Approximate values from a learned model for real and hypothetical materials (not first-principles results).

crystal  symmetry  case  method  remark  result
cubic intermetallic Y4CuGa12  Im-3m  -  ML-r²SCAN  -  bulk elastic modulus 82 GPa
monoclinic rubidium zinc hydride (Rb2ZnH4)  P21/m  -  ML-HSE  -  electronic part of the relative permittivity (εel) 2.7
triclinic Hf2Zn8PN7  P1  -  ML-r²SCAN  -  estimated band gap 1.1 eV
orthorhombic Ba15Se8S4O3(0 0 1)  Immm  from the bulk band edges  ML-HSE  -  ionization potential 4.4 eV
non-crystalline Si0.51Y0.33Al0.16O1.13N0.42  -  -  ML-r²SCAN  a learned potential made the glass  formation energy -2.7 eV atom⁻¹
PdCoO2–CdTe(110) interface  -  -  ML-r²SCAN  -  interface energy E_int -1.0 J/m²
TiO2(110) (P42/mnm) covered by cubic LaSe(100)  -  -  ML-r2SCAN+rVV10  this method failed a lab check  ideal work of separation 1.7 J/m²
orthorhombic calcium rhodium phosphide (Ca3Rh4P4)  Immm  -  ML-r²SCAN  -  bare plasma frequency ωpl 3.2 eV
triclinic lithium nickel oxide (Li4Ni5O10)  P-1  (0 0 1) surface plane  ML-r²SCAN  -  γ_surf 0.9 J/m²
Ta3Hf in contact with a-ZrO2, with 7 O/nm² at the interface  -  -  ML-r²SCAN  a learned potential made the glass  W_sep (unrelaxed) 3.1 J/m²
triclinic iron arsenide (Fe13As3)  P1  -  ML-r²SCAN  -  mean linear CTE at room temperature 14 ×10⁻⁶ K⁻¹
monolayer phosphorene on Nb2CS2  -  -  ML-r2SCAN+rVV10  -  Wad (unrelaxed) 0.3 J/m²